Machine-learned estimates follow: all values approximate what the named method would give, and none is a calculation or measurement. Some random noise has been added.

The surrogate HSE06 result for the total binding energy of the vacancy-centred P3TeV cluster in germanium (remark: all defects neutral) is 6.8 eV.
The pair dissociation energy (energy needed to split the neutral pair into isolated neutral defects) that surrogate HSE06 assigns to the 1NN complex of the Ni_i defect with H on the Ge sublattice in germanium is 2.7 eV.
As for Al occupying one Ge site and one Ta atom in place of a host Si atom side by side in SiGe, ordered as zinc blende (the real alloy is random) (remark: all defects neutral), the binding energy with surrogate HSE06 comes out at about 0.4 eV.
Entry for silicon containing one Na atom in an interstitial position and a single Zn interstitial as nearest neighbours: surrogate HSE06 binding energy (separated minus paired, all defects neutral) = 1.1 eV.
Note that the surrogate HSE06 neutral-state binding energy for Au at a site normally held by Si adjacent to O at a site normally held by Si in SiGe is 1.09 eV.
For the total association energy (energy released when the vacancy and all dopants come together, all species neutral) for a monovacancy with two As and one In substituted in its first shell in germanium, the surrogate HSE06 value is about 4.3 eV.
Using surrogate HSE06, we find that the pair binding energy (energy of the isolated neutral defects minus that of the neutral pair) for Co on the Ge sublattice in the first coordination shell of W at a site normally held by Ge in germanium is about 1.3 eV.
This section concerns interstitial Co trapped by a vacancy decorated with one In on adjacent substitutional sites in silicon (remark: all defects neutral), whose binding energy of the added interstitial in surrogate HSE06 is about 2.8 eV.
The surrogate HSE06 value of the trap binding energy (last interstitial only, all species neutral, positive if trapped) for a dopant-vacancy complex of composition Al4V in Si after capturing one Ru atom in an interstitial position is 2.6 eV.
Surrogate HSE06 pair stabilization energy (energy saved by combining two neutral defects into a neutral complex) for a single Se atom replacing Si paired with a single Ta atom replacing Si at nearest-neighbour distance in silicon: 1.50 eV.
Going by surrogate HSE06, the interstitial trapping energy (energy before capture minus energy after, neutral charge states throughout) for interstitial Ni held at a vacancy with one Bi on neighbouring lattice sites in silicon should be about 2.6 eV.
Entry for the defect in Ge (Fd-3m) made by adding an interstitial S atom to the dopant-decorated vacancy In3V: surrogate HSE06 capture energy (drop in energy on adding one neutral interstitial to the neutral cluster) = 4.26 eV.
